Machine-learning estimates, not calculations

Crystal, Theory, Remark, Separation work [J m-2]
TaC(100)/AlGaAs2(001) [zincblende (100)] stack, estimated r2SCAN+rVV10, this method failed a lab check: work of separation, 0.86
MgCl2(0001)/YOF(0001) stack, estimated r2SCAN+rVV10, -, 0.32
As(0001)/AgInO2(01-12) stack, estimated r2SCAN+rVV10, this method failed a lab check: work of separation, 0.65
PtSb(10-10)/Ni2Si(101) stack, estimated r2SCAN+rVV10, -, 2.1
Cu6Sn5(001)/tetragonal YSi2(001) stack, estimated r2SCAN+rVV10, -, 1.92
HfN(100)/Ca3BiN(110) stack, estimated r2SCAN+rVV10, this method failed a lab check: work of separation, 0.63
TaN(11-20) (P-62m)/CdSnAs2(110) stack, estimated r2SCAN+rVV10, this method failed a lab check: work of separation, 0.73
P21/m Ir4Si5(001) on P-6m2 NbN(10-10), estimated r2SCAN+rVV10, -, 2.66